ML-r2SCAN and r2SCAN+rVV10 predicts that Ba2Ca2P2S (space group I4/mmm, No. 139) has a static dielectric constant κ of 25.7.

ML-DFT (r2SCAN) gives La2Pd4AlSn (space group P-3m1, No. 164) a predicted bandgap energy of 0.00 eV.

ML-DFT (r2SCAN) predicts that HfTa2Co2CuInZn2 (space group Imm2, No. 44) has a ΔHf of -0.15 eV/atom.

ML-r2SCAN with HSE06 band edges gives a Li dopant on a Sr site (Li(Sr)) in Sr3WN4 (space group Pmn21, No. 31) (remark: further charges may be stable) a trap level Et − Ev (0/−) of 0.55 eV.

ML-HSE06 + spin-orbit coupling gives the Si0.53125Ge0.375Sn0.09375–In0.5625Al0.1875Ga0.25P heterointerface (substrate: AlAs0.75P0.25(001)) (remark: this method failed a lab check) a CBO (In0.5625Al0.1875Ga0.25P relative to Si0.53125Ge0.375Sn0.09375) of 0.32 eV.

ML-r2SCAN with hybrid band edges predicts that the a-TbO1.29N0.14/4H-SiC heterojunction (remark: a learned potential made the glass; this method failed a lab check; 4f levels left out) has a CBO (Tb1O1.29N0.14 minus 4H-SiC) of -0.19 eV.

ML-DFT (r2SCAN) predicts that a (001)-oriented surface of NaLiAl2O4 (space group P2/m, No. 10) (from the bulk band edges) has an E_vac − E_VBM of 3.18 eV.

ML-r2SCAN+rVV10 with HSE06 band edges predicts that a RbHgF3(100)/K3OI(100) heterostructure has a VBO (RbHgF3 relative to K3OI) of -1.40 eV.

ML-r2SCAN+U predicts that Bi2ScCrO6 (space group P21/c) (remark: without LO-TO splitting) has a highest Γ-point phonon frequency of 647 cm^-1.

an ML model of a learned potential predicts that amorphous Si65Al35 oxynitride with 27% N has a mass per unit volume of 2.66 g/cm^3.

ML-DFT (r2SCAN) predicts that NbW on amorphous SiO2 (remark: a learned potential made the glass) has an unrelaxed interfacial separation energy per unit area of 2.22 J/m^2.

ML-r2SCAN with HSE06's shift predicts that non-crystalline Sb–Se–S (51 at.% Sb, 42 at.% Se and 7 at.% S) (remark: a learned potential made the glass; this method failed a lab check) has a predicted Tauc-plot optical bandgap of 0.88 eV.

ML-r2SCAN+rVV10 gives amorphous Ga67Fe33 oxide (remark: a learned potential made the glass) an E-modulus of 107 GPa.

ML-DFT (r2SCAN) predicts that the (100) surface of Sr4Pt3Ge (space group Pmm2) has a surface energy σ of 0.62 J/m^2.

ML-r2SCAN+rVV10 predicts that CuGa4AlTe8 (space group P-42m, No. 111) has an effective mass of holes of 0.65 m₀.

ML-hybrid DFT (HSE06) gives Al2Fe6SbIr3 (space group F-43m, No. 216) a predicted bandgap energy of 0.00 eV.